Machine-learning estimates, not calculations

Within ML-predicted HSE06, substitutional Ca on the Hf site next to substitutional Ca on the Hf site in monoclinic hafnium(IV) oxide (P2₁/c, monoclinic) (remark: shallow levels aren't counted) is found to have an acceptor ionization energy (1−/0) of 1.07 eV.
Within estimated HSE06, a Sb substitutional next to a vanadium interstitial in Ge (germanium) (remark: shallow levels aren't counted) is found to have an ε(1+/2+) − Ev of 0.38 eV.
A Bi substitutional next to a Be interstitial in diamond (carbon) was studied in estimated HSE06 (remark: shallow levels aren't counted), where its acceptor ionization energy (1−/0) equals 4.32 eV.
A vacant N site next to a Mn interstitial in AlN (aluminium nitride) was studied in ML-estimated HSE06 (remark: shallow levels aren't counted), where its ε(3+/4+) − Ev equals 0.18 eV.
Within ML-HSE06, W on Ga's site next to interstitial N in wurtzite GaN (P63mc) (remark: shallow levels aren't counted) is found to have an ε(2+/3+) − Ev of 0.34 eV.
Within surrogate HSE06, substitutional Pt on the C site next to a N interstitial in 4H-carborundum (remark: shallow levels aren't counted) is found to have an ε(2+/3+) − Ev of 0.44 eV.
Substitutional Ga on the O site next to a Ni interstitial in A-lanthanum sesquioxide was studied in estimated HSE06 (remark: shallow levels aren't counted), where its ε(5+/6+) − Ev equals 1.75 eV.
Be on Si's site next to interstitial Cu in α-quartz SiO2 (P3221) was studied in ML-predicted HSE06 (remark: shallow levels aren't counted), where its ε(0/1+) − Ev equals 2.24 eV.
Within ML-estimated HSE06, K on Al's site next to a vacancy of O in alpha-Al2O3 (R-3c) (remark: shallow levels aren't counted) is found to have an ε(2+/3+) − Ev of 0.06 eV.
Within ML-estimated HSE06, N on O's site next to a vacancy of Hf in HfZrO4 (Pc) (an ordered alloy) (remark: shallow levels aren't counted) is found to have an acceptor ionization energy (1−/0) of 2.72 eV.
Substitutional C on the O site next to substitutional Ca on the Sn site in rutile tin(IV) oxide (P4₂/mnm, tetragonal) was studied in ML-estimated HSE06 (remark: shallow levels aren't counted), where its ε(0/2+) − Ev equals 2.45 eV.
Within estimated HSE06, a Cu interstitial next to a vanadium interstitial in Si (elemental silicon) (remark: shallow levels aren't counted) is found to have an ε(0/1+) − Ev of 0.69 eV.
Within surrogate HSE06, substitutional Ta on the Si site next to substitutional Zr on the Si site in β-trisilicon tetranitride (P6₃/m, hexagonal) (remark: shallow levels aren't counted) is found to have an acceptor ionization energy (1−/0) of 3.99 eV.
Substitutional Cl on the P site next to antisite P on the Ga sublattice in GaP (gallium monophosphide) was studied in estimated HSE06 (remark: shallow levels aren't counted), where its ε(0/1+) − Ev equals 1.29 eV.
Substitutional As on the O site next to a K interstitial in monoclinic zirconium(IV) oxide was studied in ML-predicted HSE06 (remark: shallow levels aren't counted), where its ε(6+/8+) − Ev equals 0.74 eV.
Within ML-estimated HSE06, Cl on P's site next to a vacancy of In in zinc-blende InP (F-43m) (remark: shallow levels aren't counted) is found to have an acceptor ionization energy (1−/0) of 0.47 eV.
Within estimated HSE06, Si on Al's site next to interstitial Cu in zinc-blende AlAs (F-43m) (remark: shallow levels aren't counted) is found to have an ε(0/2+) − Ev of 1.4 eV.
Within ML-predicted HSE06, substitutional Br on the S site next to substitutional C on the Zn site in zincblende zinc monosulfide (remark: shallow levels aren't counted) is found to have an ε(1+/3+) − Ev of 0.88 eV.
Within ML-predicted HSE06, substitutional Re on the Ga site next to substitutional Sb on the Ga site in InGaZnO₄ (indium gallium zinc oxide) (P2/m, monoclinic) (an ordered alloy) (remark: shallow levels aren't counted) is found to have an ε(1+/2+) − Ev of 2.9 eV.
Substitutional B on the Sc site next to a N interstitial in cubic scandium sesquioxide was studied in estimated HSE06 (remark: shallow levels aren't counted), where its ε(3−/2−) − Ev equals 4.24 eV.
Substitutional O on the N site next to a Fe interstitial in h-boron nitride (P6₃/mmc, hexagonal) was studied in ML-estimated HSE06 (remark: shallow levels aren't counted), where its acceptor ionization energy (1−/0) equals 3.88 eV.
Substitutional Nb on the Si site next to a Cu interstitial in Si₂N₂O (disilicon dinitride oxide) (Cmc2₁, orthorhombic) was studied in surrogate HSE06 (remark: shallow levels aren't counted), where its ε(0/1+) − Ev equals 3.29 eV.
Cd on Hf's site next to Ti on Hf's site in HfSiO4 (I41/amd) was studied in ML-predicted HSE06 (remark: shallow levels aren't counted), where its acceptor ionization energy (1−/0) equals 0.85 eV.
Cl on O's site next to K on Cu's site in Cu2O (Pn-3m) was studied in estimated HSE06 (remark: shallow levels aren't counted), where its ε(1−/1+) − Ev equals 1.35 eV.
Within estimated HSE06, substitutional Li on the Si site next to a Li interstitial in ZrSiO₄ (zirconium(IV) silicate) (I4₁/amd, tetragonal) (remark: shallow levels aren't counted) is found to have an ε(1+/2+) − Ev of 0.59 eV.
Within ML-estimated HSE06, substitutional Br on the O site next to substitutional P on the Zn site in ZnO (zinc monoxide) (remark: shallow levels aren't counted) is found to have an ε(2+/4+) − Ev of 1.15 eV.
Within ML-predicted HSE06, Te on O's site next to Zn on Ga's site in beta-Ga2O3 (C2/m) (remark: shallow levels aren't counted) is found to have an ε(1−/1+) − Ev of 2.13 eV.
Substitutional Ag on the W site next to a vacant W site in 2H-tungsten(IV) sulfide (P6₃/mmc, hexagonal) was studied in ML-predicted HSE06 (remark: shallow levels aren't counted), where its ε(2−/1−) − Ev equals 0.86 eV.
Substitutional K on the In site next to substitutional Ta on the In site in bixbyite diindium trioxide was studied in estimated HSE06 (remark: shallow levels aren't counted), where its ε(0/1+) − Ev equals 0.47 eV.
Within ML-estimated HSE06, Zr on Ga's site next to interstitial H in zinc-blende GaAs (F-43m) (remark: shallow levels aren't counted) is found to have an ε(0/2+) − Ev of 0.39 eV.
Within surrogate HSE06, La on Ti's site next to interstitial Mn in anatase TiO2 (I41/amd) (remark: shallow levels aren't counted) is found to have an acceptor ionization energy (1−/0) of 3.34 eV.